Neural-network predictions for materials that may not exist (not first-principles results):

| Crystal | Symmetry | System | Functional | Remark | Result |
|---|---|---|---|---|---|
| In0.5Al0.4375Ga0.0625As/InAsP (P content 75%) heterojunction, coherently strained to (001)-oriented InP | - | - | ML-HSE06 + SOC | this method failed a lab check | ΔE_v (first layer relative to the second layer) 0.05 eV |
| amorphous Si87B13 oxynitride with 25% N | - | - | ML-r2SCAN+rVV10 | a learned potential made the glass | energy of formation ΔE_f -2.35 eV per atom |
| iron cobalt antimonide FeCoSb | Pnma | - | ML-r²SCAN | - | average linear thermal expansivity at room temperature 15.6 ppm/°C |
| Ta9O | Im-3m | (110) surface | ML-r²SCAN | - | work function φ 4.62 eV |